an ML model of the study of a defect (r²SCAN, against HSE06's band edges) gives interstitial oxygen (O_i) in Ba3OS2 (space group No. 15) (remark: further charges may be stable) an E_f(defect) at E_F = (E_V + E_C)/2 for the most favorable chemical potentials of 0.93 eV.

ML-r²SCAN with HSE06 band edges predicts that a fluorine-on-oxygen substitution (F_O) in SrGa2O4 (space group No. 14) (Δμ at the growth limit of lowest defect ΔH_f) (remark: further charges may be stable) has a formation energy with the Fermi level at midgap of 0.10 eV.

ML-r²SCAN+rVV10 with HSE06 band edges gives a vacancy on the silver sublattice (V_Ag) in ordered AgIn0.5Al0.5Se2 (space group No. 82) (Δμ at the growth limit of lowest defect ΔH_f) (remark: further charges may be stable) a formation energy with the Fermi level at midgap of 0.19 eV.

ML-r²SCAN with HSE06 band edges predicts that antimony-site europium in monoclinic InZrSbO₆ (space group P2₁/c) (defect formation energy minimized over growth conditions) (remark: further charges may be stable) has a formation energy with the Fermi level at midgap of 2.19 eV.

ML-r²SCAN with HSE06 band edges gives a vacancy on the rubidium sublattice (V_Rb) in RbMgAlP2 (space group No. 14) (Δμ at the growth limit of lowest defect ΔH_f) (remark: further charges may be stable) a formation energy with the Fermi level at midgap of 0.24 eV.

ML-r²SCAN with HSE06 band edges gives a vacancy on the oxygen sublattice (V_O) in CuAlO2 (space group No. 194) (Δμ at the growth limit of lowest defect ΔH_f) (remark: further charges may be stable) a formation energy with the Fermi level at midgap of 4.48 eV.

ML-r²SCAN+rVV10 with HSE06 band edges gives P on S's site in Sb2S3 (space group Pnma) (in the growth that favours it most) (remark: further charges may be stable) a formation energy with the Fermi level at midgap of 0.76 eV.

an ML model of the study of a defect (r²SCAN+rVV10, against HSE06's band edges) gives a manganese-on-iron substitution (Mn_Fe) in FeSi15H14 (space group No. 1) (remark: further charges may be stable) an E_f(defect) at E_F = (E_V + E_C)/2 for the most favorable chemical potentials of -0.09 eV.

ML-r²SCAN with HSE06 band edges gives antisite oxygen on the selenium sublattice (O_Se) in Zn2SeO (space group No. 160) (Δμ at the growth limit of lowest defect ΔH_f) (remark: further charges may be stable) a formation energy with the Fermi level at midgap of 0.09 eV.

ML-r²SCAN+rVV10 with HSE06 band edges gives antisite cadmium on the indium sublattice (Cd_In) in CdInSbSe (space group No. 160) (Δμ at the growth limit of lowest defect ΔH_f) (remark: further charges may be stable) a formation energy with the Fermi level at midgap of 0.48 eV.

ML-r²SCAN+rVV10 with HSE06 band edges gives a tin-on-indium substitution (Sn_In) in ordered CuIn0.5Al0.5Te2 (space group No. 121) (Δμ at the growth limit of lowest defect ΔH_f) (remark: further charges may be stable) a formation energy with the Fermi level at midgap of 0.65 eV.

an ML model of the study of a defect (r²SCAN, against HSE06's band edges) gives hydrogen at an interstitial site (H_i) in ordered CdGeSb0.5P1.5 (space group No. 5) (remark: further charges may be stable) an E_f(defect) at E_F = (E_V + E_C)/2 for the most favorable chemical potentials of 1.29 eV.

an ML model of the study of a defect (r²SCAN+rVV10, against HSE06's band edges) predicts that an iron-on-germanium substitution (Fe_Ge) in ordered GeSe0.25S0.75 (space group No. 2) (remark: further charges may be stable) has an E_f(defect) at E_F = (E_V + E_C)/2 for the most favorable chemical potentials of 1.01 eV.

ML-r²SCAN with HSE06 band edges predicts that a vacancy on the oxygen sublattice (V_O) in BiMgAsO (space group No. 129) (Δμ at the growth limit of lowest defect ΔH_f) (remark: further charges may be stable) has a formation energy with the Fermi level at midgap of 1.12 eV.

ML-r²SCAN with HSE06 band edges predicts that a carbon-on-phosphorus substitution (C_P) in LaAsP4 (space group No. 11) (Δμ at the growth limit of lowest defect ΔH_f) (remark: further charges may be stable) has a formation energy with the Fermi level at midgap of 2.19 eV.

an ML model of the study of a defect (r²SCAN, against HSE06's band edges) predicts that gold at an interstitial site (Au_i) in Ge2SiAs2 (space group No. 12) (remark: further charges may be stable) has an E_f(defect) at E_F = (E_V + E_C)/2 for the most favorable chemical potentials of 1.43 eV.

ML-r²SCAN with HSE06 band edges gives a nitrogen-on-tin substitution (N_Sn) in Ba2Sn (space group No. 62) (Δμ at the growth limit of lowest defect ΔH_f) (remark: further charges may be stable) a formation energy with the Fermi level at midgap of 1.13 eV.

ML-r²SCAN+rVV10 with HSE06 band edges gives an aluminum-on-zinc substitution (Al_Zn) in ordered ZnSnAs1.5P0.5 (space group No. 5) (Δμ at the growth limit of lowest defect ΔH_f) (remark: further charges may be stable) a formation energy with the Fermi level at midgap of 0.27 eV.

ML-r²SCAN+rVV10 with HSE06 band edges gives a vacancy on the selenium sublattice (V_Se) in In3SbSe6 (space group No. 2) (Δμ at the growth limit of lowest defect ΔH_f) (remark: further charges may be stable) a formation energy with the Fermi level at midgap of 1.00 eV.

ML-r²SCAN+rVV10 with HSE06 band edges predicts that an iodine-on-tellurium substitution (I_Te) in MoTe2 (space group No. 160) (Δμ at the growth limit of lowest defect ΔH_f) (remark: further charges may be stable) has a formation energy with the Fermi level at midgap of 1.49 eV.

an ML model of the study of a defect (r²SCAN, against HSE06's band edges) predicts that a fluorine-on-oxygen substitution (F_O) in KTl7U2O10 (space group No. 1) (remark: further charges may be stable) has an E_f(defect) at E_F = (E_V + E_C)/2 for the most favorable chemical potentials of 0.29 eV.

ML-r²SCAN with HSE06 band edges predicts that an arsenic-on-sulfur substitution (As_S) in KBi2CuS4 (space group No. 36) (Δμ at the growth limit of lowest defect ΔH_f) (remark: further charges may be stable) has a formation energy with the Fermi level at midgap of 0.91 eV.

ML-r²SCAN+rVV10 with HSE06 band edges predicts that Se on Br's site in CsCdBr3 (space group P63/mmc) (in the growth that favours it most) (remark: further charges may be stable) has a formation energy with the Fermi level at midgap of 1.04 eV.

ML-r²SCAN with HSE06 band edges predicts that Ca on Zn's site in Zn2WO4 (space group C2/c) (in the growth that favours it most) (remark: further charges may be stable) has a formation energy with the Fermi level at midgap of 1.87 eV.